Machine-learning estimates, not calculations

Formula	Symmetry	Case	Theory	Remark	Result
hexagonal La2O3	-	complex of Ga in place of one La atom and Li at a La site	estimated HSE06	-	binding energy (positive if they attract) (Ga_La(-2) + Li_La(-2) → Ga_La–Li_La(-4)) -0.1 eV
sapphire (aluminum oxide)	-	interstitial vanadium atom next to a substitutional arsenic impurity at the aluminum site	ML-estimated DFT-HSE06	shallow levels aren't counted	(+2/+1) defect level above the top of the valence band 3.9 eV
baddeleyite (ZrO2)	-	nearest-neighbour configuration of the O_i defect and the S-on-O substitution	ML-predicted HSE06	shallow levels aren't counted	+6/+4 thermodynamic level below the CBM 4.56 eV
zinc-blende ZnTe	-	Ru in interstitial configuration in the +2 charge state	ML-predicted r2SCAN	-	kinetic barrier to long-range diffusion 1.12 eV
monoclinic HfO2	P21/c	complex of the hafnium vacancy and a manganese atom at an interstitial site	surrogate HSE06	-	stabilization energy of the pair in v_Hf(-4) + Mn_i(+3) → v_Hf–Mn_i(-1) 5.69 eV
4H-SiC	-	vacancy-assisted Ni on C sites (with V_C) in the +2 charge state	ML-estimated HSE06	-	migration barrier 5.13 eV
rutile SnO2	-	Re on Sn's site next to Sc on Sn's site	ML-predicted HSE06	shallow levels aren't counted	ε(+2/+1) measured down from the conduction band edge 0.71 eV
Hf0.5Zr0.5O2 in hafnia's polar orthorhombic form, with Hf and Zr in alternate (001) planes	-	complex of As in place of one Zr atom and W at a Hf site	estimated HSE06	-	pair binding energy (As_Zr(-3) + W_Hf(0) → As_Zr–W_Hf(-3)) 0.42 eV
C	Fd-3m	In on C's site next to interstitial C	ML-HSE06	-	binding energy of the 0 complex 3.33 eV
Ga2O3	C2/m	Pd migration by the interstitial mechanism, β-phase, charge +3	estimated r2SCAN	-	diffusion barrier 0.84 eV
wurtzite ZnO	-	Be_Zn-C_O pair	ML-estimated HSE06	-	complex binding energy for total charge +1 0.76 eV
InGaZnO4	-	Al_i with charge +1, ordered crystalline	estimated r2SCAN	-	energy barrier for diffusion (excluding formation) 1.16 eV
CaF2	Fm-3m	substitutional Si on the F sublattice diffusing with a F vacancy, q = 0, fluorite-type	estimated r2SCAN	-	migration energy 2.11 eV
diamond-cubic Ge	-	Cd_Ge-Lu_Ge pair	estimated HSE06	-	Fermi-level-dependent binding energy at the conduction band's bottom -0.23 eV
zinc-blende SiGe	-	complex of Fe in place of one Ge atom and interstitial Cr, an ordered alloy	ML-HSE06	-	defect-pair binding energy for Fe_Ge(+1) + Cr_i(+1) → Fe_Ge–Cr_i(+2) 0.52 eV
orthorhombic Si2N2O	-	Mn_Si-V_O pair	ML-predicted HSE06	shallow levels aren't counted	-1/-2 ionization level above the VBM 4.19 eV